Estimates from a network trained on simulations for materials that may not exist

With ML-r2SCAN+rVV10, we obtain for Ag2SnV3S6 (P-62m) a rigidity modulus of 31.5 GPa. With ML-r2SCAN, we obtain for TaCu<sub>2</sub> (Cmcm, orthorhombic) a resistivity ρ at 300 K of 18.2 μΩ·cm. With ML-r2SCAN, we obtain for BaZn<sub>2</sub>GaSi (I4mm, tetragonal) a ΔH<sub>f</sub> of -0.38 eV/atom. Calculations on amorphous As49Sr37Mg8La6 oxide with an ML model of a learned potential yield a mass per unit volume of 4.23 g/cm³. With ML-r2SCAN+rVV10, we obtain for a dilute Si impurity in P (R-3m, rhombohedral) an impurity solution energy relative to its pure element of 0.51 eV. Calculations on the (10-14) face of LiScO<sub>2</sub> (R-3m, rhombohedral) (from the bulk band edges) with ML-r2SCAN yield an E<sub>vac</sub> − E<sub>VBM</sub> of 5.63 eV. Calculations on a-Si<sub>0.47</sub>Ti<sub>0.35</sub>Sr<sub>0.18</sub>O<sub>1.82</sub> with an ML model of a learned potential yield a mass per unit volume of 3.28 g/cm³. Calculations on the (112) face of LiSnPS (Pca2<sub>1</sub>, orthorhombic) with ML-PBEsol yield an E<sub>surf</sub> of 0.55 J/m². Calculations on a Ni<sub>3</sub>Al contact to diamond(100) with ML-r2SCAN with HSE06 band edges (remark: this method failed a lab check) yield a Schottky barrier height for electrons of 4.43 eV. With ML-r2SCAN, we obtain for the (310) face of gamma′-Ni<sub>3</sub>Ga an E<sub>surf</sub> of 2.12 J/m². With ML-r2SCAN+rVV10, we obtain for amorphous silicon aluminum strontium oxynitride (Al/(Si+Al+Sr) = 0.2, Sr/(Si+Al+Sr) = 0.03, N/(N+O) = 0.65) (remark: a learned potential made the glass) a Young's modulus (Y) of 188 GPa. With ML-r2SCAN with HSE06 band edges, we obtain for a ScRh contact to Ge(111) (remark: this method failed a lab check) a Schottky barrier height for electrons of 0.36 eV. With ML-r2SCAN, we obtain for AgInZrS<sub>4</sub> (Imma, orthorhombic) a rigidity modulus of 21.5 GPa. With ML-HSE06 with spin–orbit coupling, we obtain for Zn<sub>0.25</sub>Mg<sub>0.75</sub>S<sub>0.4375</sub>Te<sub>0.5625</sub>/MgSe, (001) orientation, at the in-plane lattice constant of In<sub>0.25</sub>Al<sub>0.75</sub>As (remark: this method failed a lab check) a conduction band lineup (MgSe measured from Zn<sub>0.25</sub>Mg<sub>0.75</sub>S<sub>0.4375</sub>Te<sub>0.5625</sub>) of -0.14 eV. Calculations on the (100) face of zircon-type EuAsO<sub>4</sub> with ML-r2SCAN yield an E<sub>vac</sub> − E<sub>VBM</sub> of 7.41 eV. With ML-r2SCAN, we obtain for Sc4O4Se (R-3m) a K<sub>0</sub> of 150 GPa. With ML-HSE06 with spin–orbit coupling, we obtain for In<sub>0.9375</sub>Ga<sub>0.0625</sub>As<sub>0.3125</sub>P<sub>0.6875</sub>/Al<sub>0.1875</sub>Ga<sub>0.8125</sub>As, (001) orientation, at the in-plane lattice constant of In<sub>0.375</sub>Ga<sub>0.625</sub>As (remark: this method failed a lab check) a conduction band lineup (Al<sub>0.1875</sub>Ga<sub>0.8125</sub>As measured from In<sub>0.9375</sub>Ga<sub>0.0625</sub>As<sub>0.3125</sub>P<sub>0.6875</sub>) of 0.27 eV. Calculations on Cs<sub>2</sub>Cd<sub>2</sub>Se<sub>3</sub> (P2<sub>1</sub>2<sub>1</sub>2<sub>1</sub>, orthorhombic) with ML-r2SCAN+rVV10 yield an estimated bandgap of 1.81 eV. With ML-r2SCAN+rVV10, we obtain for Bi<sub>3</sub>OSe<sub>3</sub> (P2<sub>1</sub>/m, monoclinic) a rigidity modulus of 13.9 GPa. With ML-r2SCAN+rVV10, we obtain for Cu(001)/TiSi(210) (remark: this method failed a lab check) a separation work of 3.04 J/m². With ML-r2SCAN+rVV10, we obtain for monolayer BiOBr in contact with NbSe<sub>2</sub> an unrelaxed work of adhesion of 0.23 J/m². With ML-r2SCAN and r2SCAN+rVV10, we obtain for Al<sub>3</sub>S<sub>3</sub>Br (Pnma, orthorhombic) an electronic dielectric constant of 4.54. Calculations on Sb3Ta on amorphous HfSiO4 with 2 O/nm² between them with ML-r2SCAN (remark: a learned potential made the glass) yield an unrelaxed W<sub>sep</sub> of 0.73 J/m². With ML-HSE06 with spin–orbit coupling, we obtain for Al<sub>0.875</sub>Ga<sub>0.125</sub>P<sub>0.6875</sub>Sb<sub>0.3125</sub>/AlAs<sub>0.5</sub>P<sub>0.5</sub>, (110) orientation, at the in-plane lattice constant of GaP (remark: this method failed a lab check) a conduction band lineup (AlAs<sub>0.5</sub>P<sub>0.5</sub> measured from Al<sub>0.875</sub>Ga<sub>0.125</sub>P<sub>0.6875</sub>Sb<sub>0.3125</sub>) of 0.18 eV. With ML-r2SCAN+rVV10 with HSE06 band edges, we obtain for a substitutional tellurium impurity at the antimony site (TeSb) in BaAgSb (P6<sub>3</sub>/mmc, hexagonal) (at the allowed chemical potentials that minimize its formation energy) (remark: further charges may be stable) a formation energy ΔE<sub>f</sub> with the Fermi level at the center of the bandgap of 1.27 eV. Calculations on CsTl3V4Te12 (R-3) with ML-HSE06 yield an estimated bandgap of 0.51 eV. With ML-r2SCAN, we obtain for amorphous Nb71Mo26Co3 (remark: a learned potential made the glass) a density (d) of 8.70 g/cm³. With ML-r2SCAN+rVV10, we obtain for In<sub>3</sub>BiS<sub>4</sub> (P2<sub>1</sub>/m, monoclinic) an estimated bandgap of 1.03 eV. With ML-r2SCAN+rVV10 with HSE06 band edges, we obtain for copper at an interstitial site (Cu<sub>i</sub>) in KInBr<sub>3</sub> (P-3, trigonal) (remark: further charges may be stable) a (0/1-) acceptor level above the valence band of 2.78 eV. With ML-r2SCAN+rVV10, we obtain for MgGa<sub>3</sub>OS<sub>4</sub>Cl (P-3m1, trigonal) a K<sub>0</sub> of 40.0 GPa. Calculations on V<sub>4</sub>O<sub>7</sub>F<sub>5</sub> (P1, triclinic) with ML-HSE06 yield an electronic dielectric constant of 4.01. With ML-HSEsol, we obtain for ordered Ga<sub>1.75</sub>Al<sub>0.25</sub>O<sub>3</sub> (P-1, triclinic) an estimated bandgap of 4.45 eV.